# Output of a DFT surrogate for possibly hypothetical materials (not calculations)

When Cs16Be3ZnSb8 (P6_3mc, #186) is calculated with ML-r2SCAN+rVV10, the mean sound speed is 1.50 km/s. We ran ML-DFT-r2SCAN on Sc5Mo2N7 (P4/nmm, #129) and found that its absorptive part of the interband relative permittivity at 1.25 eV is 17.7. When vanadium(II) selenide (Cmc2_1, #36) (calculated at 300 K) is calculated with ML-r2SCAN+rVV10, the upper cut-off frequency enclosing 50% of the integrated spectral thermal conductivity κ(ω) is 74.3 cm^-1. When Ba2Y6Si3Ge3Pd9 (P3m1, #156) is calculated with ML-DFT-r2SCAN, the ω_p,max is 3.35 eV.